crystal	symmetry	method	energy of formation [eV per atom]
SrZnF$_{4}$	Cmcm	ML-r2SCAN+U	-3.40
Sc8Hf2N9	R-3m	ML-r²SCAN	-2.12
AgCu$_{4}$Zn$_{8}$	Pmm2	ML-r²SCAN	-0.04
HfZn$_{2}$Sn$_{2}$Se$_{4}$S$_{4}$	P2$_{1}$2$_{1}$2$_{1}$	ML-r2SCAN+rVV10	-0.81
Ca$_{2}$PtAl$_{3}$	P6$_{3}$/mmc	ML-revTPSS	-0.70
Zn$_{8}$MnAl$_{15}$O$_{32}$	C2/m	ML-r2SCAN+U	-2.91
La$_{2}$GaH$_{2}$	I4/mmm	ML-r²SCAN	-0.62
CuHgSeI	Pbam	ML-r2SCAN+rVV10	-0.24
Mg$_{4}$Al$_{5}$Ge	Pmmm	ML-r²SCAN	0.04
ZnHf$_{7}$N$_{8}$	Fm$\bar{3}$m	ML-r²SCAN	-1.69
Mn$_{5}$CuPt$_{6}$	Cmmm	ML-r²SCAN	-0.67
La$_{2}$Pd$_{2}$SnBi	P$\bar{6}$m2	ML-r²SCAN	-0.99
Sr10Ni5O19	C2/m	ML-r²SCAN	-2.25
SbSnF$_{5}$	C2/c	ML-r²SCAN	-2.39
TiV$_{2}$Sb$_{9}$Os$_{12}$	R3	ML-r²SCAN	0.07
Sc$_{8}$Ta$_{4}$S$_{3}$	C2/m	ML-r²SCAN	-0.76